Estimates for ideal, clean interfaces

Compound  Functional  Remark  Work per unit area to separate the interface into two free surfaces [J m-2]
PbSe(100) (Fm-3m) with a NiBr2(0001) (R-3m) overlayer  ML-estimated r2SCAN+rVV10  -  0.3
BeS(110) (F-43m) with a TaSe3(001) (P21/m) overlayer  ML-estimated r2SCAN+rVV10  this method failed a lab check: work of separation  0.33
CuI(111)B (F-43m) with an In(101) (I4/mmm) overlayer  ML-estimated r2SCAN+rVV10  this method failed a lab check: work of separation  0.48
P4/mmm MnPt(001) on I41/a BaMoO4(001)  ML-estimated r2SCAN+rVV10  this method failed a lab check: work of separation  1.21
Cu2CdSnTe4(001) (I-42m) with an AgLaOS(001) (P4/nmm) overlayer  ML-estimated r2SCAN+rVV10  -  0.91
InTe(111) (Fm-3m) with a Sn(100) (I41/amd) overlayer  ML-estimated r2SCAN+rVV10  -  0.78
I4/mmm HfH2(101) on Fm-3m SrF2(111)  ML-estimated r2SCAN+rVV10  this method failed a lab check: work of separation  0.46
Pnma NiSi(111) on F-43m ZnTe(100)  ML-estimated r2SCAN+rVV10  this method failed a lab check: work of separation  1.36